Estimates, from a fitted model

Columns: ML-estimated bandgap [electronvolts]; ML-estimated melting point [K]; ML-estimated Debye temperature θ_D [K]; ML-estimated volume per atom [Å³]
NaTaO$_2$F (space group Pnma) 1.69, 1600, 390, 12.19
Sm$_4$ZrZnCuS$_{10}$ 1.96, 1600, 290, 21.2
SbGaSe$_2$O (space group P4/nmm) 1.75, 920, 200, 23.4
Rb5Sc2GeP5 1.31, 1100, 200, 30.1
La0.15Gd1.85O3 5.55, 2500, 370, 15.80
Gd$_4$Sn$_{0.96}$Hf$_{0.04}$Se$_4$O$_4$ 1.23, 1800, 270, 19.74
Sr2GaWO6 1.79, 1900, 410, 12.13
CuDy0.04OSeY0.96 (space group P4/nmm) 2.59, 1700, 290, 16.46
Al$_{0.8}$In$_{0.2}$As (space group F$\bar{4}$3m) 2.14, 1600, 350, 23.6
In$_2$Ge$_2$Te$_5$ 0.73, 790, 170, 30.3
RuSO$_4$ 2.05, 950, 420, 11.87
RbAg$_2$Br$_3$ (space group Cmcm) 3.41, 610, 110, 31.1
K$_2$Lu$_4$Si$_2$I$_8$O$_{31}$ 4.29, 1100, 260, 15.24
Gd$_3$Ag$_9$Bi$_2$Se$_{12}$ 0.93, 1200, 170, 24.2
Cu$_2$CdSn$_{0.53}$Ge$_{0.47}$S$_4$ 1.62, 1200, 280, 20.6
K$_2$ZnSn$_3$Se$_8$ (space group P2$_1$2$_1$2$_1$) 1.99, 860, 160, 30.2